Predictions of a model fitted to DFT for real and hypothetical materials (not calculations):

GaNdCaO4 (Pnma) by ML-r2SCAN => modulus of elasticity in shear 52 GPa
InP/Ga0.125Al0.875Sb interface on a (001) InP substrate by ML-HSE06 + SOC (remark: this method failed a lab check) => valence band lineup (first layer measured from the second layer) -0.96 eV
crystalline Sb3Al/HfO2 by ML-r2SCAN (remark: a learned potential made the glass) => unrelaxed work of separation 1.39 J m⁻²
HfCoRhSn (F-43m), neutral Co vacancy, Co-rich by ML-r2SCAN => defect formation energy 0.38 eV
β-In0.5Al0.5GaO3/β-Ga1.5In0.5O3 interface on a (−201) β-In0.25Ga1.75O3 substrate by an ML model of a dielectric-dependent hybrid + SOC (remark: this method failed a lab check) => valence band lineup (first layer measured from the second layer) 0.07 eV
Hf-ended SrHfO3(010) covered by Ga(010) by ML-r²SCAN+rVV10 with HSE06 band edges => electron barrier height 2.36 eV
β-gallia-type Ga2O3(100) covered by NiAl(110) by ML-r²SCAN+rVV10 (remark: this method failed a lab check) => work of interfacial separation per unit area 0.86 J m⁻²
Ge0.875Sn0.125/Si0.09375Ge0.78125Sn0.125 on Ge(110) by ML-HSE06 + SOC (remark: this method failed a lab check) => valence band lineup (first layer measured from the second layer) 0.09 eV
C12H10Cl2CsN2O4 (P-1) by ML-r²SCAN+rVV10 => hole effective mass 9.6 m_e
Al5HgMg2BiTe9 (P1) by ML-r²SCAN+rVV10 => modulus of elasticity in shear 17.2 GPa
La2Zr4NiW (Amm2) by ML-r2SCAN => intraband plasma frequency 2.83 eV
TlCrCdP2O8F2 (P1) by ML-r²SCAN+U => hole effective mass 6.4 m_e
AlCoLa2O6 (R-3), neutral O vacancy (V_O), O-rich limit by ML-r²SCAN+rVV10 => defect formation energy 4.54 eV
hexagonal WSe2(0001)/chalcopyrite AgInTe2(110) heterointerface by ML-r²SCAN+rVV10 with HSE06 band edges => valence band lineup (film measured from the substrate) 0.10 eV
zinc-blende AlSb(110) with a cubic SrO(100) overlayer, coincidence cell 2 by ML-r²SCAN+rVV10 (remark: this method failed a lab check) => interface separation energy 0.70 J m⁻²
CF4 (C2/c), C-on-F antisite (C_F) by ML-HSE06 (remark: further charges may be stable) => (0/−) thermodynamic transition level above the valence band edge 6.47 eV